Machine-learning estimates, not calculations

Within surrogate HSE06, the W-on-Hf substitution adjacent to one Cu atom in place of a host Hf atom in monoclinic HfO2 (remark: shallow levels aren't counted) is found to have a -2/-3 level, VBM-referenced of 4.29 eV.
Within ML-estimated HSE06, the C_O-Zr_Sr complex in tetragonal SrTiO3 is found to have a neutral binding energy of 1.97 eV.
The first-neighbour pair formed by the Cl interstitial and a single Au atom replacing Si in silicon was studied in ML-HSE06 (remark: shallow levels aren't counted), where its transition level above valence band (+1/0) equals 0.28 eV.
Within ML-predicted HSE06, Ga substituting for Al in the first coordination shell of an extra Ni atom between lattice sites in wurtzite AlN (space group P63mc) (remark: shallow levels aren't counted) is found to have a +2/+1 thermodynamic level (from VBM) of 1.2 eV.
Within ML-HSE06, the C_O-N_O complex in A-La2O3 is found to have an energy gain upon C_O(0) + N_O(-1) → C_O–N_O(-1) of 0.95 eV.
Within ML-estimated HSE06, Cd on the Zr site paired with In in place of one Zr atom in monoclinic ZrO2 is found to have a complex binding energy for total charge +1 of 0.75 eV.
Within surrogate HSE06, Li replacing a Hf atom beside an Al_Zr substitution in Hf0.5Zr0.5O2 in hafnia's polar orthorhombic form, with Hf and Zr in alternate (001) planes is found to have a E_B (neutral) of 1.31 eV.
Within ML-predicted HSE06, substitutional Ag on the Si site next to Be substituting for Si in 4H-SiC is found to have a complex binding energy with E_F at mid-gap of -0.04 eV.
A complex of an extra Na atom between lattice sites and a single Re atom replacing Si at nearest-neighbour separation in quartz (SiO2) (space group P3221) was studied in ML-estimated HSE06, where its complex binding energy with E_F at mid-gap equals -0.08 eV.
S migration by the vacancy mechanism in Y3Al5O12 (space group Ia-3d) (garnet, on O's site, paired with a vacancy of O, charge 0) was studied in ML-r2SCAN, where its rate-limiting migration barrier equals 3.82 eV.
Within estimated HSE06 hybrid DFT, a vanadium interstitial defect next to a C-for-Cu substitution in cuprite Cu₂O is found to have a binding energy ((C_Cu-vanadiumᵢ)[0] formed from C_Cu[0] + vanadiumᵢ[0], energy cost of separating the pair) of 2.64 eV.
S on the As site next to a Fe_i interstitial in zinc-blende GaAs was studied in surrogate HSE06, where its complex binding energy, S_As(+1) + Fe_i(+1) → S_As–Fe_i(+2) equals -0.38 eV.
Within estimated HSE06, a single Lu atom replacing Ge and the Zn-on-Ge substitution side by side in alpha-quartz GeO2 (space group P3121) (remark: shallow levels aren't counted) is found to have a ε(+1/0) above the valence band maximum of 1.34 eV.
Within ML-predicted HSE06, the K_Ga substitutional defect immediately neighbouring one Zn atom in place of a host Ga atom in wurtzite GaN (remark: shallow levels aren't counted) is found to have a 0/-1 transition level relative to the CBM (downward) of 2.36 eV.
Within ML-estimated HSE06, the Zr-on-W substitution and Al substituting for W on neighbouring sites in bulk 2H-WS2 is found to have a binding energy of the -2 complex of -0.08 eV.
Within estimated HSE06, the nearest-neighbour pair of P at a site normally held by Ti and Fe at an interstitial site in anatase TiO2 (space group I41/amd) is found to have a neutral binding energy of 0.75 eV.
Ag at a site normally held by In in the first coordination shell of Na at an interstitial site in zinc-blende InP (space group F-43m) was studied in surrogate HSE06, where its binding energy with pair and constituents neutral equals 1.63 eV.
Within surrogate HSE06, the Nb-on-Al substitution and the H interstitial side by side in α-Al2O3 (space group R-3c) is found to have a binding energy (positive if they attract) (Nb_Al(+1) + H_i(+1) → Nb_Al–H_i(+2)) of -0.29 eV.
Within estimated HSE06, As on Ge's site next to interstitial Mn in germanium (remark: shallow levels aren't counted) is found to have a transition level above valence band (+1/0) of 0.59 eV.
Within ML-estimated r2SCAN, the Se_O–V_O complex, q = 0 in rock-salt MgO is found to have an energy barrier for diffusion (excluding formation) of 4.87 eV.
Within estimated HSE06, Cu on Hf's site next to P on Si's site in hafnon (HfSiO4) (remark: shallow levels aren't counted) is found to have a ε(-1/-2) above the valence band maximum of 3.05 eV.
Within ML-predicted HSE06, the Mo_In-Li_i pair in bixbyite In2O3 is found to have a binding energy (positive if they attract) (Mo_In(+3) + Li_i(+1) → Mo_In–Li_i(+4)) of -0.97 eV.
Within ML-r2SCAN, Mo on the C site paired with a C vacancy in charge state -2 in C (diamond-cubic) is found to have a kinetic barrier to long-range diffusion of 7.67 eV.
Within ML-HSE06, Mo on Ga's site next to Ta on Ga's site in monoclinic Ga2O3 (remark: shallow levels aren't counted) is found to have a transition level above valence band (+3/+2) of 2.4 eV.
N on interstitial sites in charge state +1 in ZrSiO4 (space group I41/amd) (zircon-type) was studied in estimated r2SCAN, where its migration enthalpy equals 1.8 eV.
Within estimated HSE06, the F_i defect with the Ti_Mo substitutional defect as its nearest neighbour in bulk 2H-MoS2 is found to have a binding energy (positive if they attract) (Ti_Mo(0) + F_i(-1) → Ti_Mo–F_i(-1)) of 0.4 eV.
F on As's site next to La on Al's site in zinc-blende AlAs (space group F-43m) was studied in estimated HSE06 (remark: shallow levels aren't counted), where its E(+2/+1) − E_VBM equals 0.85 eV.
Within ML-HSE06, the +2 state of mobile interstitial Si in CaF2 (space group Fm-3m) (fluorite-type) is found to have a kinetic barrier to long-range diffusion of 1.43 eV.
Within estimated HSE06, As at a site normally held by O paired with Sc occupying one Al site at nearest-neighbour distance in rhombohedral LaAlO3 is found to have an energy released by the reaction As_O(+7) + Sc_Al(0) → As_O–Sc_Al(+7) of 0.37 eV.
Within surrogate HSE06, the B_Cd-Be_Cd pair in zinc-blende CdTe is found to have a binding energy (attraction positive) for B_Cd(+1) + Be_Cd(0) → B_Cd–Be_Cd(+1) of -0.01 eV.
A Sn_B substitution beside barium substituting for boron in h-BN (space group P63/mmc) was studied in ML-HSE06, where its fixed-charge binding energy (q = -1) equals 0.79 eV.
C substituting for Ge paired with substitutional N on the Si site at nearest-neighbour distance in zinc-blende SiGe (an ordered alloy) was studied in surrogate HSE06, where its association energy for C_Ge(0) + N_Si(0) → C_Ge–N_Si(0) equals 0.31 eV.